Neural-network predictions for materials that may not exist (not simulated directly).

ML-r²SCAN with HSE06 band edges run on Bi2BrO4Tb (P4/mmm), Zr_Tb defect (remark: further charges may be stable; 4f levels left out) finished: (0/+1) donor level above the valence band = 2.28 eV
ML-r²SCAN+rVV10 with HSE06 band edges run on RbHoO2 (10-11) deposited on AlInP2 (100) [zincblende (110)] (remark: 4f levels left out) finished: Ev(RbHoO2) - Ev(AlInP2) = -1.74 eV
ML-DFT (r2SCAN) run on Au3Ti/a-HfSiO4 interface (remark: a learned potential made the glass) finished: work of separation with slabs frozen at the interface geometry = 1.14 J m⁻²
ML-DFT (r2SCAN) run on Y3Pt7Al4 intermetallic (C2/m) finished: formation enthalpy = -1.23 eV per atom
ML-r²SCAN+rVV10 with HSE06 band edges run on ML HfS2 contacted by RhTe2 (remark: this method failed a lab check) finished: Schottky barrier height for electrons = 0.33 eV
ML-r²SCAN+rVV10 with HSE06 band edges run on MgTi2O5 (110) deposited on Sr2Si (100) finished: Ev(MgTi2O5) - Ev(Sr2Si) = -3.97 eV
ML-r²SCAN+rVV10 run on amorphous 27.1Sc2O3-24.6Ta2O5-17.8Al2O3-30.5ZrO2 (mol%) (remark: a learned potential made the glass) finished: Young's modulus E = 126 GPa
ML-DFT (r2SCAN) run on AgEr4Ga4 intermetallic (Pnma), (001) facet finished: surface formation energy = 1.31 J m⁻²
ML-r²SCAN on a learned potential's paths run on Cd4SeS3 (P-43m), S migration by the interstitial mechanism, path: the easiest finished: activation energy for migration = 0.53 eV
ML-DFT (r2SCAN) run on Ge2Se4Sm (P4_2/mnm) (remark: 4f levels left out) finished: predicted E_gap = 0.00 eV
ML-HSE06 with spin–orbit coupling run on junction between GaAsSb (Sb content 62.5%) and AlAs, strained to GaAs (001) (remark: this method failed a lab check) finished: Ev(GaAs0.375Sb0.625) - Ev(AlAs) = 1.42 eV
ML-r²SCAN+rVV10 run on monolayer SnS2 on Zn(10-10) finished: unrelaxed interfacial cleavage energy = 0.54 J m⁻²
ML-DFT (r2SCAN) run on Al/H-terminated diamond (100) finished: specific interfacial energy = 1.31 J m⁻²
ML-r²SCAN+rVV10 run on amorphous W64Si29Nb7 oxide (remark: a learned potential made the glass) finished: formation energy relative to the pure elements = -2.41 eV per atom
ML-r²SCAN+rVV10 run on amorphous 62.6ZrO2-27.5CaO-9.9Ta2O5 (mol%) (remark: a learned potential made the glass) finished: Young's modulus E = 112 GPa
ML-DFT (r2SCAN) run on K2Na2Si3MoO12 (R-3m) finished: predicted E_gap = 2.10 eV